Estimates, from a fitted model

Columns: ML-estimated thermal conductivity k [W/(m K)]; ML-estimated atomic volume [Å³]
Cs2AgTbI6 = 0.297 43
YSe₀.₉₈S₀.₀₂ = 17.8 23
monoclinic KAg₃S₂ (#12) = 0.457 22
Al₀.₇₁₂Ga₀.₁₇₈B₂ = 110 8.7
cubic VHo₃O₇ (#225) = 1.43 12.8
Nd₂GeO₅ = 2.93 14.8
Br₂Xe = 1.06 38
Sm5TmHgRh4 = 12.2 23
Ti5.108Al0.6834In0.0436Ge2.165 = 6.7 16.4
V₁₂Si₃Sn₂Se₂₈ = 1.28 21
K₃Ca₃Bi₂I₁₂Cl₃ = 0.384 40
Sr₄Sb₂S = 1.06 33
LaAsS = 2.07 24
BClO = 5.2 18.7
HgBa2Se3 = 0.60 32
KBaMg₂MnSb₃ = 1.35 32